- BaMg(TeO₃)₂ [Pnma], N(O): ML-HSE (remark: further charges may be stable) transition level above valence band (+1/0) 1.02 eV
- Ni2LaNbO6 [Pc], O vacancy: ML-HSE (remark: further charges may be stable) transition level above valence band (+1/0) 3.08 eV
- ZrTiO₄ [P2/c], Al(Zr): ML-DD-RSH-CAM (remark: further charges may be stable) transition level above valence band (+1/0) 1.33 eV
- chervetite (Pb₂V₂O₇), Pbᵢ: ML-HSE (remark: further charges may be stable) transition level above valence band (+1/0) 2.88 eV
- Sr3P14 [P21/c], C on P's site: ML-HSE (remark: further charges may be stable) transition level above valence band (+1/0) 0.68 eV
- LiSr₆Al₆TaO₁₈ [R3̄], Oᵢ: ML-DD-RSH-CAM (remark: further charges may be stable) transition level above valence band (+1/0) 2.19 eV
- BaB2Se6 [Cmce], P on Se's site: ML-r²SCAN with HSE06 band edges (remark: further charges may be stable) transition level above valence band (+1/0) 0.79 eV
- Pb₂ZrTiO₆ [P4mm], Cl(O): ML-r²SCAN with HSE06 band edges (remark: further charges may be stable) transition level above valence band (+1/0) 2.86 eV
- Cs₂KErCl₆ [Fm3̄m], Erᵢ: ML-r²SCAN+rVV10 with HSE06 band edges (remark: further charges may be stable; 4f levels left out) transition level above valence band (+1/0) 5.51 eV
- Pt₂SnSe₆ [C2/m], Sb(Se): ML-HSE (remark: further charges may be stable) transition level above valence band (+1/0) 0.15 eV
- KBa₂PaO₅ [Immm], Kᵢ: ML-r²SCAN with HSE06 band edges (remark: further charges may be stable) transition level above valence band (+1/0) 4.06 eV
- C₁₉H₁₈O [C2], Cᵢ: ML-DD-RSH-CAM (remark: further charges may be stable) transition level above valence band (+1/0) 2.28 eV
- Sr₃Ga₃B₃Pt₂O₁₁F₁₀ [Pmc2₁], S(F): ML-HSE (remark: further charges may be stable) transition level above valence band (+1/0) 1.36 eV
- Na₂UO₄ [I4/mmm], Mg(Na): ML-HSE (remark: further charges may be stable) transition level above valence band (+1/0) 2.79 eV
- ZnGa₂SiAs₄ [I4̄2m], Al(Zn): ML-HSE (remark: further charges may be stable) transition level above valence band (+1/0) 1.70 eV
- CaGaO(BO₃) [Ccc2], I(B): ML-HSE (remark: further charges may be stable) transition level above valence band (+1/0) 2.81 eV